Hf3V4NiB4Pt3 in C2/c by ML-r2SCAN → Drude plasma frequency 2.1 eV
RuRh8Ag2 intermetallic in C2/m by ML-r2SCAN → Drude plasma frequency 4.0 eV
Y2CoS5 in Pnnm by ML-r2SCAN+rVV10 → Drude plasma frequency 2.0 eV
Sr2FeIrO6 (strontium iron iridium oxide) in Fm-3m by ML-r2SCAN → Drude plasma frequency 2.3 eV
TcMoSi (technetium molybdenum silicide) in P-62m by ML-r2SCAN → Drude plasma frequency 3.0 eV
LiFe2Ni2MoRh2 in P-62m by ML-r2SCAN → Drude plasma frequency 2.9 eV
CoFe2Se4 (cobalt iron selenide) in Cm by ML-r2SCAN → Drude plasma frequency 1.4 eV
Zr2PdPtGa2 in P-6m2 by ML-r2SCAN → Drude plasma frequency 4.4 eV
Hf3W2Tc4Zn intermetallic in P4/mmm by ML-r2SCAN → Drude plasma frequency 3.9 eV
Mn3Ni intermetallic in Pmm2 by ML-r2SCAN → Drude plasma frequency 3.4 eV
La3Pd2Fe4 intermetallic in C2/m by ML-r2SCAN → Drude plasma frequency 2.0 eV
Mg2Rh5Si (magnesium rhodium silicide) in Pbam by ML-r2SCAN → Drude plasma frequency 3.5 eV
Zr5MnAl6 intermetallic in Cmmm by ML-r2SCAN → Drude plasma frequency 3.0 eV
Ir2Si in P-3m1 by ML-r2SCAN+rVV10 → Drude plasma frequency 8.2 eV
AlTi17O36 (aluminum titanium oxide) in I-4m2 by ML-r2SCAN+U → Drude plasma frequency 0.8 eV
Sr2MgSn intermetallic in Fm-3m by ML-r2SCAN → Drude plasma frequency 2.1 eV
LaCuMn intermetallic in Immm by ML-r2SCAN → Drude plasma frequency 2.5 eV
CuGe4Te5 in I4/mmm by ML-r2SCAN → Drude plasma frequency 4.0 eV
Fe2Cu2PtAu4 intermetallic in P4/nmm by ML-r2SCAN → Drude plasma frequency 5.8 eV
YFe3Al2 intermetallic in P6/mmm by ML-r2SCAN → Drude plasma frequency 3.2 eV
Y2MnCo3 in R-3m by ML-r2SCAN → Drude plasma frequency 3.5 eV
Sn4S in R-3m by ML-r2SCAN → unscreened plasma frequency ωp from the r²SCAN functional 2.9 eV
Sc6Rh5Ga7 intermetallic in P6_3/mcm by ML-r2SCAN → Drude plasma frequency 2.3 eV
Sr4PtAu intermetallic in P4/mmm by ML-r2SCAN → Drude plasma frequency 3.0 eV
BaCu2Bi2RhF17 in P2/m by ML-r2SCAN, from the Fermi surface → mean plasma frequency 0.5 eV
NbCo4Mo3Pd8 intermetallic in Pmmm by ML-r2SCAN → Drude plasma frequency 3.4 eV
CaLa2Hf2Ta2Fe3C9 in Pm by ML-r2SCAN → Drude plasma frequency 1.8 eV
Mg2LiPd intermetallic in Pmma by ML-r2SCAN → Drude plasma frequency 6.5 eV
Mn4Al9Pd15 intermetallic in P4/mmm by ML-r2SCAN → Drude plasma frequency 4.8 eV
Ag12Au3Sn in P4/mmm by ML-r2SCAN → Drude plasma frequency 6.9 eV
Cu2NbTaS4 in P-6m2 by ML-r2SCAN → Drude plasma frequency 0.4 eV
Cu5ZnSi2 (copper zinc silicide) in I4/mmm by ML-r2SCAN → Drude plasma frequency 7.6 eV